## lead(II,IV) oxide (P21/c), (001) face, from the bulk band edges
ML-DFT-HSE06 results
ionization potential: 5.97 eV

## chalcopyrite copper aluminum ditelluride, (110) face, from the bulk band edges
ML-r2SCAN+rVV10 results
ionization potential: 5.00 eV

## KMgAsO4 (Pnma), (001) face, from the bulk band edges
ML-DFT-HSE06 results
ionization potential: 7.24 eV

## silver bismuth selenide (R-3m), (01-12) face, from the bulk band edges
ML-DFT-HSE06 results
ionization potential: 5.10 eV